ZrTi₂Nb₂Ru (Cmmm)
functional: ML-r2SCAN
bare plasma frequency ωpl: 4.16 eV

Ti₄WGa₃ (I4/mmm)
functional: ML-r2SCAN
bare plasma frequency ωpl: 2.37 eV

Mg2W3N5 (P-6m2)
functional: ML-r2SCAN
bare plasma frequency ωpl: 2.40 eV

CaY₃Ag₂Sb₈ (P-4m2)
functional: ML-r2SCAN+rVV10
bare plasma frequency ωpl: 4.68 eV

LaIn₃Ga₂Co₃Au₁₀ (P4/mmm)
functional: ML-r2SCAN
bare plasma frequency ωpl: 4.11 eV

Cr₃Fe₅Pt (Pbca)
functional: ML-r2SCAN
bare plasma frequency ωpl: 2.76 eV

Y4RuAu3 (P4/mmm)
functional: ML-r2SCAN
bare plasma frequency ωpl: 4.95 eV

Ti2FeGa2 (P4/mbm)
functional: ML-r2SCAN
bare plasma frequency ωpl: 2.36 eV

ScNiAl (Pnma)
functional: ML-r2SCAN
unscreened plasma frequency ωp from the r²SCAN functional: 3.48 eV

Ti2Mo2CoCGa2 (P-4m2)
functional: ML-r2SCAN
bare plasma frequency ωpl: 2.38 eV

La₈InCoCu₉Au₃ (C2/m)
functional: ML-r2SCAN
bare plasma frequency ωpl: 2.51 eV

MgMnSn₄ (Pm-3m)
functional: ML-r2SCAN
bare plasma frequency ωpl: 4.44 eV

Mg₂Rh₃IrGa₄ (P-4m2)
functional: ML-r2SCAN
bare plasma frequency ωpl: 4.38 eV

Y3Th2Bi2SbAs2 (P-3m1)
functional: ML-r2SCAN+rVV10
bare plasma frequency ωpl: 2.80 eV

ordered TiTe₀.₅S₁.₅ (P3m1)
functional: ML-r2SCAN+rVV10
bare plasma frequency ωpl: 1.49 eV

LaYC2 (P3112)
functional: ML-r2SCAN+rVV10
bare plasma frequency ωpl: 1.79 eV

Y₂OAg₃Ge₄ (P-4m2)
functional: ML-r2SCAN
bare plasma frequency ωpl: 4.05 eV

RhPtZnGa (F-43m)
functional: ML-r2SCAN
bare plasma frequency ωpl: 5.84 eV

Y₃Ni₇Ge₆Pd₂Ru₃ (Pmmm)
functional: ML-r2SCAN
bare plasma frequency ωpl: 2.59 eV

RuCuZn (P4/nmm)
functional: ML-r2SCAN
bare plasma frequency ωpl: 5.10 eV

BaAu4Cd4 (P42/nmc)
functional: ML-r2SCAN+rVV10
bare plasma frequency ωpl: 4.54 eV

Sc₂ZnN (Cmcm)
functional: ML-r2SCAN, from the Fermi surface
mean plasma energy ħω_p: 3.03 eV

Cs₄Ca₃Co₃As₃H₅ (Ima2)
functional: ML-r2SCAN, from the Fermi surface
mean plasma energy ħω_p: 0.85 eV

LaCoPdSi₂ (I-4m2)
functional: ML-r2SCAN
bare plasma frequency ωpl: 3.53 eV

Sc2RhPdGa4 (Cmce)
functional: ML-r2SCAN
bare plasma frequency ωpl: 4.04 eV

Ta₂Ag₃ (Fdd2)
functional: ML-r2SCAN
bare plasma frequency ωpl: 3.67 eV

Fe15Ir (Pm-3m)
functional: ML-r2SCAN
bare plasma frequency ωpl: 5.23 eV

V₂Cr₂C₃ (C2/m)
functional: ML-r2SCAN
bare plasma frequency ωpl: 2.55 eV

NaFe3Al9 (C2/m)
functional: ML-r2SCAN
bare plasma frequency ωpl: 3.16 eV

Au₁₂ScSi₃ (Pmmm)
functional: ML-r2SCAN
bare plasma frequency ωpl: 4.35 eV

FeRh₂Cu (Pmma)
functional: ML-r2SCAN
bare plasma frequency ωpl: 4.63 eV

Al₃FeMo (P-62m)
functional: ML-r2SCAN
bare plasma frequency ωpl: 2.53 eV